# Approximate values from a learned model

| crystal | symmetry | system | functional | remark | result |
|---|---|---|---|---|---|
| K$_{2}$Li$_{2}$PuTe$_{4}$ (potassium lithium plutonium telluride) | C2/m | - | ML-r2SCAN+rVV10 shifted to the HSE06 gap | - | estimated onset above band gap 0.198 eV |
| Cs$_{3}$LaSb$_{2}$O$_{6}$ | P$\bar{3}$m1 | - | ML-r2SCAN + spin-orbit coupling | - | valence spin splitting coefficient α 0.0000 eV Å |
| Mo5B2As | I4/mcm | - | ML-r2SCAN | - | elastic constant (C66) 125.9 GPa |
| VNi15Te4 | P4/mmm | - | ML-r2SCAN | - | size of the spin polarisation at Fermi level 16.7 % |
| SrGaAlS4 | P4/nbm | Si on Ga's site, in the growth that favours it most | ML-r2SCAN with HSE06 band edges | further charges may be stable | formation energy with Fermi level at valence band top (charge +1) -1.97 eV |
| LiSrScTe3 | Cmcm | - | ML-HSE06 | - | estimated least direct gap with spin-orbit coupling 1.40 eV |
| Li$_{2}$Mg$_{3}$ZnSe$_{2}$S$_{3}$ (111) | P$\bar{1}$ | from the bulk band edges | ML-r2SCAN | - | electron affinity 2.51 eV |
| ZnGaAs2 | R3m | - | ML-r2SCAN | - | wavelength (dip in reflectance) 598 nm |
| NbOF3 | C2 | - | ML-r2SCAN+rVV10 and r2SCAN | - | largest longitudinal d 25.7 pC/N |
| Sc$_{4}$AsN$_{2}$S | P2/m | - | ML-r2SCAN | - | interband ε2 (3 eV) 8.1 |
| intermetallic Ca$_{2}$MgIn$_{2}$Ga$_{3}$ | Cm | - | ML-r2SCAN | - | reflectance (550 nm) 63.6 % |
| ZnBeTe$_{2}$ (zinc beryllium telluride) | P3m1 | - | ML-r2SCAN | - | largest clamped film e31f 0.141 C/m² |
| SrV2Ga2C | Cmcm | - | ML-r2SCAN | - | resistivity times mean free path along worst axis 76 ×10⁻¹⁶ Ω m² |
| YNi$_{10}$Ge$_{2}$ (yttrium nickel germanide) | P4/nmm | - | ML-r2SCAN | - | interband ε2 (1 eV) 48.4 |
| intermetallic Fe$_{2}$IrSn | Cmcm | - | ML-r2SCAN | - | size of the spin polarisation at Fermi level 24.3 % |
| YAlO$_{2}$Se | Cmc2$_{1}$ | - | ML-r2SCAN | - | vibrational free energy (298 K) 29 meV/atom |
| Cs$_{2}$Al$_{2}$Si$_{3}$O$_{10}$ | Fdd2 | - | ML-r2SCAN | - | highest phonon frequency 1144 cm-1 |
| CeIrGe3 | I4mm | - | ML-r2SCAN | - | lead of parallel spins over the best other order -6 meV per magnetic atom |
| intermetallic Ti$_{2}$RhZn$_{2}$ | C2/c | - | ML-r2SCAN | - | rms Fermi velocity 2.19 ×10⁵ m/s |
| RbBa$_{3}$FeO$_{6}$ (rubidium barium iron oxide) | R$\bar{3}$c | - | ML-r2SCAN | - | hole density of states mass 7.3 m_e |
| film of NiAl(110) on GaPO$_{4}$(0001) | - | - | ML-r2SCAN+rVV10 | - | interface dipole -1.04 eV |
| YPdSi$_{3}$ (yttrium palladium silicide) | Cmmm | neutral Y monovacancy, Y-rich chemical potentials | ML-r2SCAN | - | change of net moment 0.00 μB |
| BaPdLiTe$_{3}$ (barium palladium lithium telluride) | C2/m | - | ML-r2SCAN | - | volume 29.7 Å³ per atom |
| Bi2Sb3Te5 | Pm | - | ML-r2SCAN+rVV10 | - | net magnetic moment 0.000 μB per atom |